In2NCl3 (space group C2/m)
functional: ML-r2SCAN
high-frequency dielectric constant: 3.87

orthorhombic IrPS (space group Pca2_1)
functional: ML-HSE06
high-frequency dielectric constant: 11.8

Bi4Tm2O9 (space group Aem2)
functional: ML-r2SCAN
high-frequency dielectric constant: 5.21

IO2 (space group P21/c)
functional: ML-r²SCAN and r²SCAN+rVV10
high-frequency dielectric constant: 5.32